Machine-learning estimates, not calculations

| Compound | Method | Remark | Ideal work of separation (W$_{sep}$) [J m⁻²] |
|---|---|---|---|
| Fm$\bar{3}$m ScS(100) deposited on Fd$\bar{3}$m YIr$_2$(110) | ML-r2SCAN+rVV10 | - | 2.88 |
| Fm$\bar{3}$m DyH$_2$(111) deposited on F$\bar{4}$3m YNiBi(110) | ML-r2SCAN+rVV10 | this method failed a lab check: work of separation | 1.53 |
| P$\bar{3}$m1 MgBr$_2$(0001) deposited on R$\bar{3}$m RbSmSe$_2$(10$\bar{1}$4) | ML-r2SCAN+rVV10 | - | 0.22 |
| P$\bar{3}$m1 TiTe$_2$(0001) deposited on Pmmn Cu$_3$Sn(021) | ML-r2SCAN+rVV10 | - | 0.68 |
| P6/mmm YGa$_2$(10$\bar{1}$1) deposited on I4/mmm WSi$_2$(101) | ML-r2SCAN+rVV10 | - | 2.32 |
| P6$_3$/mmc Lu(10$\bar{1}$0) deposited on Fm$\bar{3}$m Ag(110) | ML-r2SCAN+rVV10 | - | 2.59 |
| Im$\bar{3}$m W(100) deposited on R$\bar{3}$m LaCuO$_2$(11$\bar{2}$0) | ML-r2SCAN+rVV10 | this method failed a lab check: work of separation | 2.38 |
| Fm$\bar{3}$m CaSe(100) deposited on Cmcm CaPtO$_3$(010) | ML-r2SCAN+rVV10 | - | 1.54 |
| P4/mbm Mo3B2(201) on Pa-3 ZnSe2(110) | ML-r2SCAN+rVV10 | this method failed a lab check: work of separation | 2.75 |
| Im$\bar{3}$m Nb(110) deposited on Fd$\bar{3}$m ScNi$_2$(110) | ML-r2SCAN+rVV10 | - | 4.16 |
| Cmcm CaAg(010) on P212121 Ag2SiO3(011) | ML-r2SCAN+rVV10 | this method failed a lab check: work of separation | 2.48 |
| Fm$\bar{3}$m Al(100) deposited on Fm$\bar{3}$m Na$_2$O(110) | ML-r2SCAN+rVV10 | this method failed a lab check: work of separation | 1.49 |